Estimates for ideal, clean interfaces

- NbB(111)/ZrGeO4(103) interface: estimated r2SCAN+rVV10 (remark: this method failed a lab check: work of separation) work of separation 2.8 J/m²
- Sn(100)/K2SO4(100) interface: estimated r2SCAN+rVV10 (remark: this method failed a lab check: work of separation) work of separation 0.2 J/m²
- Pm-3m LaB6(111) on P63/m Si3N4(10-10): estimated r2SCAN+rVV10 (remark: this method failed a lab check: work of separation) work of separation 1.9 J/m²
- Rb2Se3(010)/Ba2MgWO6(100) interface: estimated r2SCAN+rVV10 work of separation 0.8 J/m²
- Fm-3m Ca(110) on Pnma SrHfO3(010): estimated r2SCAN+rVV10 (remark: this method failed a lab check: work of separation) work of separation 1.4 J/m²
- tetragonal MoO2(100)/BaMg2Sb2(0001) interface: estimated r2SCAN+rVV10 (remark: this method failed a lab check: work of separation) work of separation 1 J/m²
- Nb(100)/IrF3(10-11) interface: estimated r2SCAN+rVV10 (remark: this method failed a lab check: work of separation) work of separation 4.6 J/m²
- CuS(0001)/AlTi4N3(0001) interface: estimated r2SCAN+rVV10 work of separation 4.9 J/m²
- Ca(100)/RbYS2(10-11) interface: estimated r2SCAN+rVV10 (remark: this method failed a lab check: work of separation) work of separation 0.5 J/m²
- SrZn2As2(0001)/Cu2O(111) interface: estimated r2SCAN+rVV10 work of separation 1.2 J/m²
- Pm-3m ZrIr3(110) on P213 RuSi(110): estimated r2SCAN+rVV10 (remark: this method failed a lab check: work of separation) work of separation 5.1 J/m²
- B6P(10-11)/CuScS2(11-20) interface: estimated r2SCAN+rVV10 work of separation 2 J/m²
- Fe3Si(110)/Bi(0001) interface: estimated r2SCAN+rVV10 work of separation 1.1 J/m²
- Im-3m Nb(111) on P63/mmc LiO(10-10): estimated r2SCAN+rVV10 (remark: this method failed a lab check: work of separation) work of separation 5.5 J/m²
- Tl(0001)/MoGe2(001) interface: estimated r2SCAN+rVV10 work of separation 1.8 J/m²
- Fm-3m AgBr(100) on P-3m1 MgAl2C2(10-11): estimated r2SCAN+rVV10 work of separation 0.9 J/m²
- CuAu(101)/FeB-type TiB(210) interface: estimated r2SCAN+rVV10 (remark: this method has passed no lab check, and failed one on pairs that react) work of separation 3.3 J/m²
- Pm-3m SrZrO3(110) on P3221 SiO2(01-11): estimated r2SCAN+rVV10 work of separation 2.5 J/m²
- Pnma PbBr2(101) on F-43m InSb(110): estimated r2SCAN+rVV10 work of separation 0.5 J/m²
- Pb(111)/Ta-terminated CuAl2-type Ta2B(001) interface: estimated r2SCAN+rVV10 (remark: this method has passed no lab check, and failed one on pairs that react) work of separation 2.4 J/m²
- P21/c La2Si2O7(011) on Fddd BaAu2P4(001): estimated r2SCAN+rVV10 work of separation 0.5 J/m²
- MoB2(10-14)/ZrTe(10-10) interface: estimated r2SCAN+rVV10 work of separation 1 J/m²
- Ba2ZrO4(001)/Mg3NF3(100) interface: estimated r2SCAN+rVV10 work of separation 2.1 J/m²
- NbPd3(112)/CdF2(110) interface: estimated r2SCAN+rVV10 (remark: this method failed a lab check: work of separation) work of separation 1.8 J/m²
- Y2BiO2(101)/TaN(10-10) [P-6m2] interface: estimated r2SCAN+rVV10 work of separation 1.1 J/m²
- Nb5N6(0001)/K2Se(111) interface: estimated r2SCAN+rVV10 (remark: this method failed a lab check: work of separation) work of separation 1.8 J/m²
- Mo3Ge(110)/trigonal SiO2(01-11) interface: estimated r2SCAN+rVV10 (remark: this method failed a lab check: work of separation) work of separation 2.6 J/m²
- P3121 Te(10-10) on I41/amd HfSiO4(110): estimated r2SCAN+rVV10 work of separation 0.3 J/m²
- Pm-3m CoGa(110) on P63/mmc Pt2B(10-10): estimated r2SCAN+rVV10 work of separation 3.4 J/m²
- HfPdSn(100)/SnTe(100) interface: estimated r2SCAN+rVV10 work of separation 1.8 J/m²
- I4/mcm Ta2Ni(110) on F-43m GaSb(111)A: estimated r2SCAN+rVV10 (remark: this method failed a lab check: work of separation) work of separation 3.2 J/m²
- Rh(001) on Mo-ended MoB2(0001) (rhombohedral MoB2 structure): estimated r2SCAN+rVV10 (remark: this method has passed no lab check, and failed one on pairs that react) work of separation 6.1 J/m²